material=Sr1.9Ba0.1AlReO6, property=ML-estimated bulk modulus, value=160 GPa
material=HCF3, property=ML-estimated average volume per atom, value=12.21 Å³/atom
material=Ba7In13, property=ML-estimated formation enthalpy, value=-0.54 eV/at.
material=Ag2Sn(AsSe3)2, property=ML-estimated T_m, value=750 K